Properties predicted by machine learning for real and hypothetical materials (not simulated directly):

Rb<sub>2</sub>PtI<sub>4</sub> (#122) / ML-r2SCAN+rVV10 / formation energy from the elements -1.0 eV per atom
rubidium tetrahydridoborate (#216) / ML-r2SCAN (remark: without LO-TO splitting) / highest-frequency Γ mode without LO–TO splitting 2402 1/cm
Sr3(BiO3)P (P63/mmc), P on O's site, in the growth that favours it most / ML-r2SCAN with HSE06 band edges (remark: further charges may be stable) / formation energy (E<sub>F</sub> = E<sub>g</sub>/2) 4.0 eV
elemental antimony (#141), dilute Cu solute / ML-r2SCAN / heat of solution with respect to the pure elemental solute 0.6 eV
Ag<sub>4</sub>SnGe<sub>3</sub>As<sub>4</sub>H<sub>12</sub>I<sub>8</sub>Br<sub>4</sub> (#1) / ML-r2SCAN, without spin-orbit coupling, over all directions / average electron effective mass 0.5 m_e
AlAs0.875Sb0.125/In0.3125Ga0.6875P on In0.25Ga0.75As(001) / ML-HSE06+SOC (remark: this method failed a lab check) / E<sub>c</sub>(second layer) - E<sub>c</sub>(first layer) 0.0 eV
Ag<sub>16</sub>PbMg<sub>7</sub>Mn<sub>8</sub>Se<sub>32</sub> (#81) / ML-HSE06 / estimated E<sub>gap</sub> 0.0 eV
(010)-oriented SnSbF<sub>5</sub> surface (#57) / ML-r2SCAN+rVV10 / valence band maximum below the vacuum level 6.7 eV
melt-quenched amorphous Ga–In–Se (24 at.% Ga, 15 at.% In and 61 at.% Se) / ML-r2SCAN with HSE06's shift (remark: a learned potential made the glass; this method failed a lab check) / estimated optical band gap E<sub>g</sub> from the Tauc plot 1.6 eV
Rb<sub>2</sub>MgHfS<sub>4</sub> (#70) / ML-r2SCAN+rVV10 / hole effective mass 1.9 m_e
ZrOSe (#189) / ML-r2SCAN / shear elastic modulus 59 GPa
amorphous Sb35Se28Si21Te16 / ML-r2SCAN+rVV10 (remark: a learned potential made the glass) / formation energy -0.1 eV per atom
amorphous Zr44W37Fe19 / ML-r2SCAN (remark: a learned potential made the glass; the modulus is about 15% above a fully relaxed glass's) / elastic modulus (E) 102 GPa
TaNi<sub>3</sub> deposited on Si(001) / ML-r2SCAN with HSE06 band edges (remark: this method failed a lab check) / electron injection barrier 0.5 eV
tantalum in palladium at 450 K / ML-r2SCAN / intergranular segregation free energy -0.1 eV
CuZn(110) on TiSi2(010) (C49 structure) / ML-r2SCAN+rVV10 (remark: this method failed a lab check) / W<sub>sep</sub> 2.6 J m-2
La8C (P-3m1) / ML-r2SCAN / shear elastic modulus 15 GPa
Na<sub>2</sub>Cd<sub>3</sub>Hg<sub>3</sub>Te<sub>7</sub> (#143) / ML-r2SCAN / compression modulus 32 GPa
Cd<sub>2</sub>PCl (#115) / ML-r2SCAN+rVV10 / formation energy from the elements -0.6 eV per atom
CrP<sub>2</sub>Se<sub>6</sub> (#146) / ML-r2SCAN / compression modulus 18 GPa
CaPb<sub>3</sub>S<sub>4</sub> (#221) / ML-r2SCAN, without spin-orbit coupling, over all directions / average electron effective mass 0.17 m_e
melt-quenched amorphous AlTaHfO<sub>x</sub> (Al:Ta:Hf = 53:31:16) / ML-r2SCAN (remark: a learned potential made the glass) / static dielectric constant 13
W (Pm-3n), dilute Si solute / ML-r2SCAN / heat of solution with respect to the pure elemental solute 0.2 eV
Pb3O2(TeO3) (Cmc21) / ML-r2SCAN / shear elastic modulus 19 GPa
ScH2 on AlGaN2(0001) / ML-r2SCAN / γ<sub>int</sub> 0.0 J m-2
CsRbMgSiTe<sub>4</sub> (#215) / ML-r2SCAN+rVV10 / average electron effective mass 0.4 m_e
cubic BaTe(100)/tetragonal CuInSe<sub>2</sub>(110) heterointerface / ML-r2SCAN+rVV10 with HSE06 band edges / E<sub>v</sub>(film) - E<sub>v</sub>(substrate) -0.3 eV
Sr<sub>2</sub>Ag<sub>2</sub>AsSb (#187) / ML-HSE06 / estimated E<sub>gap</sub> 0.3 eV
CaScFe<sub>3</sub>AgSn<sub>3</sub>Au (#82) / ML-r2SCAN / formation energy from the elements -0.2 eV per atom
melt-quenched amorphous SiAlZrO<sub>x</sub> (Si:Al:Zr = 70:23:7) / ML-r2SCAN+rVV10 (remark: a learned potential made the glass) / density (d) 2.5 g cm⁻³
(20-25)-oriented La<sub>6</sub>Zn<sub>2</sub>Cu<sub>2</sub>PdRh surface (#160) / ML-r2SCAN / surface energy σ 0.8 J m-2
TaPt2 on H-terminated diamond(111) / ML-r2SCAN / γ<sub>int</sub> 1.2 J m-2